terbium tantalum oxide TbTa3O9 in P1, No. 1 by ML-r2SCAN → hydrostatic bulk modulus 160 GPa
Na1 O5 Pa1 Si1 in C2/c, No. 15 by ML-r2SCAN+SOC → conduction spin splitting coefficient α 0.0000 eV Å
CdTe (001) contacted by VSi2 by ML-r2SCAN with HSE06 band edges (remark: this method failed a lab check) → hole barrier 0.83 eV
strontium nickel iron fluoride SrNiFeF6 in P-31c, No. 163 by ML-r2SCAN+U → bulk over shear modulus 2.97